Rough figures, taken from calculations and perturbed at random

monoclinic hafnium dioxide, Ba_Hf–Ca_Hf | approximate HSE06 hybrid DFT (remark: the host may rearrange around Ba_Hf–Ca_Hf(0); the host may rearrange around Ba_Hf–Ca_Hf(-2)) | transition level above valence band (0/-2): 1.72 eV
cubic boron nitride, Mg_B–V_N | approximate HSE06 hybrid DFT | transition level above valence band (-1/-2): 5.95 eV
indium(III) phosphide, Se_P–V_In | approximate HSE06 hybrid DFT (remark: Se_P–v_In can rearrange into a lower defect) | transition level above valence band (-1/-2): 1.09 eV
aluminium nitride, Sc_Al defect | approximate HSE06 hybrid DFT (remark: at or just beyond a band edge in HSE06) | transition level above valence band (0/-1): 6.18 eV
zircon (ZrSiO4), N_O–N_O | approximate HSE06 hybrid DFT (remark: the host may rearrange around N_O–N_O(+3)) | transition level above valence band (+3/+1): 1.44 eV
magnesia, Ti_Mg–V_O | approximate HSE06 hybrid DFT | transition level above valence band (+2/+1): 3.5 eV
sinoite (disilicon dinitride oxide), O_N–O_N | approximate HSE06 hybrid DFT (remark: the host may rearrange around O_N–O_N(0)) | transition level above valence band (+2/0): 3.09 eV
2H-tungsten(IV) selenide, N_Se–V_W | approximate HSE06 hybrid DFT | transition level above valence band (-2/-3): 0.77 eV
gallium(III) arsenide, H_i defect | approximate HSE06 hybrid DFT | transition level above valence band (+1/-1): 1.26 eV
cuprite (dicopper oxide), Cl_O–Zn_Cu | approximate HSE06 hybrid DFT (remark: the host may rearrange around Cl_O–Zn_Cu(-1); the host may rearrange around Cl_O–Zn_Cu(-2)) | transition level above valence band (-1/-2): 2.04 eV
gallium(III) nitride, C_N–V_Ga | approximate HSE06 hybrid DFT (remark: C_N–v_Ga(0) can rearrange into a lower defect; C_N–v_Ga can rearrange into a lower defect) | transition level above valence band (0/-3): 2.32 eV
monoclinic ZrO2 in P21/c, C on O's site next to Mg on Zr's site | approximate HSE06 hybrid DFT (remark: the host may rearrange around C_O–Mg_Zr(+6); C_O–Mg_Zr(+6) may not be converged) | transition level above valence band (+6/+4): 0.11 eV